Machine-learning estimates, not calculations

We ran estimated r2SCAN+rVV10 on the cubic Au(110)/cubic LaNi$_{2}$(110) interface and found that its W$_{sep}$ is 3.3 J/m^2.

When the cubic Nb$_{3}$Ge(100)/cubic AgBr(100) interface is calculated with estimated r2SCAN+rVV10 (remark: this method failed a lab check: work of separation), the W$_{sep}$ is 1.94 J/m^2.

When the cubic ThRh$_{3}$(110)/tetragonal Sn(100) interface is calculated with estimated r2SCAN+rVV10, the W$_{sep}$ is 3.65 J/m^2.

We ran estimated r2SCAN+rVV10 on the cubic FeSi(100)/orthorhombic GaO$_{2}$H(100) interface and found that its W$_{sep}$ is 1.04 J/m^2.

We ran estimated r2SCAN+rVV10 on the tetragonal RuO$_{2}$(100)/cubic Li(110) interface and found that its W$_{sep}$ is 3.51 J/m^2.

When the orthorhombic AlInN$_{2}$(010) [wurtzite (10-10)]/trigonal ZrS$_{2}$(0001) interface is calculated with estimated r2SCAN+rVV10, the W$_{sep}$ is 0.58 J/m^2.

When P6/mmm ThIr5(10-10) on Pm-3n Nb3Sn(100) is calculated with estimated r2SCAN+rVV10, the W$_{sep}$ is 5.43 J/m^2.

When V(110) on TaN-ended TaN(11−21) (ε-TaN structure) is calculated with estimated r2SCAN+rVV10 (remark: this method has passed no lab check, and failed one on pairs that react), the W$_{sep}$ is 4.14 J/m^2.

When Fm-3m NiO(100) on Fm-3m Mg2Sn(110) is calculated with estimated r2SCAN+rVV10, the W$_{sep}$ is 0.7 J/m^2.

When the TiO$_{2}$(101) (I4$_{1}$/amd)/orthorhombic PbO(100) interface is calculated with estimated r2SCAN+rVV10, the W$_{sep}$ is 0.39 J/m^2.

When the hexagonal Zn(0001)/W(111) (Pm$\bar{3}$n) interface is calculated with estimated r2SCAN+rVV10, the W$_{sep}$ is 3.89 J/m^2.

When Pnma IrSi(011) on Pnma Ir3Si4(100) is calculated with estimated r2SCAN+rVV10, the W$_{sep}$ is 3.84 J/m^2.

We ran estimated r2SCAN+rVV10 on the cubic Fe$_{3}$Al(110)/cubic Mg$_{2}$Si(111) interface (remark: this method failed a lab check: work of separation) and found that its W$_{sep}$ is 1.71 J/m^2.

When F-43m AgI(110) on I-42d CuGaSe2(110) is calculated with estimated r2SCAN+rVV10, the W$_{sep}$ is 0.3 J/m^2.

We ran estimated r2SCAN+rVV10 on Pb(001) on N-terminated Ta$_{2}$N(11$\bar{2}$1) (remark: this method has passed no lab check, and failed one on pairs that react) and found that its W$_{sep}$ is 0.96 J/m^2.

We ran estimated r2SCAN+rVV10 on the cubic PtIn$_{2}$(111)/hexagonal Tc(10$\bar{1}$0) interface and found that its W$_{sep}$ is 2.76 J/m^2.

We ran estimated r2SCAN+rVV10 on the orthorhombic V$_{6}$Si$_{5}$(011)/orthorhombic PtSi(101) interface and found that its W$_{sep}$ is 3.29 J/m^2.

When the orthorhombic SrNbO$_{3}$(101)/orthorhombic YGe$_{3}$(010) interface is calculated with estimated r2SCAN+rVV10, the W$_{sep}$ is 3.07 J/m^2.

When the rhombohedral B$_{6}$P(10$\bar{1}$1)/tetragonal CuGaSe$_{2}$(101) interface is calculated with estimated r2SCAN+rVV10, the W$_{sep}$ is 1.27 J/m^2.

We ran estimated r2SCAN+rVV10 on the SiO$_{2}$(101) (P4$_{1}$2$_{1}$2)/rhombohedral MnTiO$_{3}$(0001) interface and found that its W$_{sep}$ is 1.91 J/m^2.

We ran estimated r2SCAN+rVV10 on the rhombohedral Ba$_{3}$P$_{2}$O$_{8}$(0001)/trigonal SrMg$_{2}$Bi$_{2}$(0001) interface and found that its W$_{sep}$ is 0.55 J/m^2.

We ran estimated r2SCAN+rVV10 on the tetragonal Cr$_{5}$B$_{3}$(001)/cubic TaIr$_{3}$(100) interface and found that its W$_{sep}$ is 6.63 J/m^2.

When the hexagonal Ti(0001)/cubic LaS(100) interface is calculated with estimated r2SCAN+rVV10, the W$_{sep}$ is 1.99 J/m^2.

When Ima2 Ba2In2O5(100) on F-43m InP(100) is calculated with estimated r2SCAN+rVV10, the W$_{sep}$ is 3.95 J/m^2.